Surrogate-model predictions

MgTa2O6(101)/ScAlO3(100) stack / ML-estimated r²SCAN+rVV10 / W_sep 1.66 J/m²
FeSn(20-21)/Bi2O2Se(112) stack / ML-estimated r²SCAN+rVV10 (remark: this method failed a lab check: work of separation) / W_sep 0.95 J/m²